Neural-network predictions for materials that may not exist (not calculations).

Crystal & Space group & Functional & Predicted least direct gap with spin-orbit coupling [eV] \\
\hline
KReAgTeBr₉ & C2/c, no. 15 & ML-HSE06 hybrid DFT & 1.13 \\